Within ML-r²SCAN+rVV10, a Ta2Te3(20-1) [C2/m]/Cu2O(110) [Pn-3m] junction (remark: this method failed a lab check) is found to have a work of separation of 0.80 J/m².